SmAg4Zn5 in P4/mmm was studied in ML-r2SCAN, where its stiffness coefficient c44 equals 49 GPa. Within ML-r2SCAN, MgScRh10 in Pmma is found to have a stiffness coefficient c44 of 112 GPa. Within ML-r2SCAN, Li2Ga3Co9Ni6Rh2 in P-1 is found to have a stiffness coefficient c44 of 86 GPa. Sr3Sc4Co4 in Immm was studied in ML-r2SCAN, where its stiffness coefficient c44 equals 20 GPa. Within ML-r2SCAN, CaYZr4Mn24 in P-3m1 is found to have a stiffness coefficient c44 of 59 GPa. Within ML-r2SCAN, Ru7Rh in P-6m2 is found to have a stiffness coefficient c44 of 174 GPa. SrIrBN in P4/nmm was studied in ML-r2SCAN, where its stiffness coefficient c44 equals 57 GPa. Within ML-r2SCAN, ZnMo4N3 in P63/mmc is found to have a stiffness coefficient c44 of 136 GPa. Within ML-r2SCAN, HfRhPtZn in R-3m is found to have a stiffness coefficient c44 of 58 GPa. Within ML-r2SCAN, MgRhAuTa in F-43m is found to have a stiffness coefficient c44 of 74 GPa. Within ML-r2SCAN, BaTi(AsO4)2 in C2/m is found to have a stiffness coefficient c44 of 44 GPa. Mn3Ga12Cu2Pd4 in P-31m was studied in ML-r2SCAN, where its stiffness coefficient c44 equals 39 GPa. YRhTe in Pnma was studied in ML-r2SCAN, where its stiffness coefficient c44 equals 45 GPa. CaMg3Sn2 in C2/m was studied in ML-r2SCAN, where its stiffness coefficient c44 equals 23 GPa. PdSiS3 in C2/m was studied in ML-r2SCAN+rVV10, where its stiffness coefficient c44 equals 16 GPa. Au2RhTe3 in Cc was studied in ML-r2SCAN+rVV10, where its stiffness coefficient c44 equals 18 GPa. Within ML-r2SCAN, Sr7Re2Ge14Ir43Os in Cmcm is found to have a stiffness coefficient c44 of 75 GPa. BaCa2Mg in P4mm was studied in ML-r2SCAN, where its stiffness coefficient c44 equals 14 GPa. Sc4Co2VSn in R-3m was studied in ML-r2SCAN, where its stiffness coefficient c44 equals 50 GPa. Y2AlZn in R3m was studied in ML-r2SCAN+rVV10, where its stiffness coefficient c44 equals 43 GPa. Ba15Mn8Co2As6O45 in Pc was studied in ML-r2SCAN+U, where its stiffness coefficient c44 equals 46 GPa. Within ML-r2SCAN+rVV10, Ba6YO7Cl in C2/m is found to have a stiffness coefficient c44 of 31 GPa. Within ML-r2SCAN, Ga5Co4Ni2GeN in P4/mmm is found to have a stiffness coefficient c44 of 70 GPa. Within ML-r2SCAN, SrThNi2Ge4 in Amm2 is found to have a stiffness coefficient c44 of 58 GPa.